Machine-learning estimates, not calculations

surrogate r2SCAN+rVV10 run on hexagonal Co (0001)/Li2ZrF6 (10-10) (remark: this method failed a lab check: work of separation) finished: W_sep = 0.28 J/m²
surrogate r2SCAN+rVV10 run on P-6m2 TaN(10-10) on Fm-3m PtIn2(111) finished: W_sep = 1.02 J/m²
surrogate r2SCAN+rVV10 run on P63/mmc PtSb(10-10) on R-3m PtTe(0001) finished: W_sep = 0.54 J/m²
surrogate r2SCAN+rVV10 run on Sc (0001) on Nb2C (01−11) (remark: this method has passed no lab check, and failed one on pairs that react) finished: W_sep = 3.49 J/m²
surrogate r2SCAN+rVV10 run on PbSe (100)/Ga3PO7 (11-20) finished: W_sep = 1.58 J/m²
surrogate r2SCAN+rVV10 run on Ta2N (0001)/Sm (0001) finished: W_sep = 3.54 J/m²
surrogate r2SCAN+rVV10 run on Fm-3m HoTe(100) on P42/mnm MgTa2O6(100) (remark: this method failed a lab check: work of separation) finished: W_sep = 0.92 J/m²
surrogate r2SCAN+rVV10 run on Mo3B2 (110)/TiB2 (10-11) finished: W_sep = 5.9 J/m²
surrogate r2SCAN+rVV10 run on Y3Ge5 (011)/tetragonal MoO2 (001) finished: W_sep = 1.89 J/m²
surrogate r2SCAN+rVV10 run on P63/mmc InSe(0001) on P-3m1 SrMg2N2(0001) finished: W_sep = 0.41 J/m²
surrogate r2SCAN+rVV10 run on Nb (110) on Li3PO4 (010) (remark: this method failed a lab check: a work of adhesion's change between two substrates) finished: W_sep = 0.74 J/m²
surrogate r2SCAN+rVV10 run on Na(110) on SrO-ended SrTiO3(001) (cubic perovskite structure) (remark: this method failed a lab check: a work of adhesion's change between two substrates) finished: W_sep = 0.41 J/m²
surrogate r2SCAN+rVV10 run on Y (0001) on Y2Si2O7 (111) (remark: this method failed a lab check: a work of adhesion's change between two substrates) finished: W_sep = 1.57 J/m²
surrogate r2SCAN+rVV10 run on ZnSnAs2 (110)/PbBi2S4 (001) finished: W_sep = 0.8 J/m²
surrogate r2SCAN+rVV10 run on P4/mbm YB4(001) on Pm-3m TbZn(100) finished: W_sep = 3.99 J/m²
surrogate r2SCAN+rVV10 run on CoSn (20-21)/TiAl (101) finished: W_sep = 3.14 J/m²
surrogate r2SCAN+rVV10 run on ZrRu (100)/GaSb (110) (remark: this method failed a lab check: work of separation) finished: W_sep = 2.9 J/m²
surrogate r2SCAN+rVV10 run on SrSn (001)/Ca4P2O (001) (remark: this method failed a lab check: work of separation) finished: W_sep = 0.78 J/m²
surrogate r2SCAN+rVV10 run on Pm-3m CuAu3(110) on P21/m HfTe3(001) finished: W_sep = 1.29 J/m²
surrogate r2SCAN+rVV10 run on Im-3m W(100) on P63/mmc Co(10-10) finished: W_sep = 4.62 J/m²
surrogate r2SCAN+rVV10 run on YCuS2 (001)/Sr2NI (0001) finished: W_sep = 0.85 J/m²
surrogate r2SCAN+rVV10 run on TaIr3 (100)/ZnSe (110) (remark: this method failed a lab check: work of separation) finished: W_sep = 2.18 J/m²
surrogate r2SCAN+rVV10 run on ZrSe2 (0001)/RbCl (100) finished: W_sep = 0.2 J/m²
surrogate r2SCAN+rVV10 run on CoB (001)/WP2 (021) finished: W_sep = 2.82 J/m²